Formula & Symmetry & Method & Poisson coefficient \\
\hline
orthorhombic LuGeB$_4$ & Pbam & ML-DFT-r2SCAN & 0.20 \\
orthorhombic La$_2$Rh$_2$In intermetallic & Cmmm & ML-DFT-r2SCAN & 0.36 \\
orthorhombic Y$_3$Pd$_2$Ag intermetallic & Cmmm & ML-DFT-r2SCAN & 0.34 \\
monoclinic RaZn$_2$Sn$_2$O$_7$ (radium zinc tin oxide) & Cm & ML-DFT-r2SCAN & 0.31 \\